Estimates, from a fitted model

Columns: ML-estimated room-temperature resistivity [μΩ cm]; ML-estimated Debye temperature [kelvins]; ML-estimated room-temperature thermal conductivity [W/(m K)]
Al₂In is 5.5 248 140
Ba₂NaAlSn₂ is 194 196 0.9
Dy(Sb₃Ru)₄ (Im3̄) is 345 262 2.2
EuAl9Fe2 is 95 445 8
CaAsIr is 165 253 5.6
Ni₂Cr₃C is 118 498 4.0
Mn₅GeGa₂ is 162 393 7.5
ICa2 is 46.2 213 1.7
Cu₀.₀₀₂Ir₀.₀₄₈PdTe₂ is 48.0 207 18
Tm2In8Rh is 20.7 217 37
Ta3O is 90 304 10
TmBi₂ is 46.8 156 17
Nd₁₅Se₁₉ is 240 234 2.5
EuCo2As9 is 177 337 3.0
Pr₅Sn₃ is 195 211 1.6
Na₁.₅Ag₀.₃Mo₆Se₆ is 128 201 1.5
TbV2 is 109 198 9
PrNi₂P₂O is 85 383 11
InIr is 26.9 228 34
AlGe is 42.8 349 10
Ni₃O is 36.1 385 24
CaPt₃B is 21.3 262 37
ScPdS₂ is 64 285 7.6
NbPtPb is 151 205 5.8
VW2 is 7.6 369 110
GdAl₀.₈₆Si₁.₁₄ is 68 373 14
LaNi₂P₁.₈₇Ge₀.₁₃ is 70 419 14
YSn₅ is 35.1 203 22
Si2Pt (I4/mcm) is 43.1 358 27
AlB₂Au₂ is 34.9 292 25
GdZrSn is 124 248 9
Cr₄N₃ is 110 684 12